Surrogate-model predictions

- P213 PdGa (100)/R-3m NaRhO2 (10-14) junction: surrogate r²SCAN+rVV10 (remark: this method failed a lab check: work of separation) ideal work of separation 1.47 J/m2
- P63/m Nb3Se4 (10-10)/P63/mmc MnBi (10-10) junction: surrogate r²SCAN+rVV10 ideal work of separation 0.91 J/m2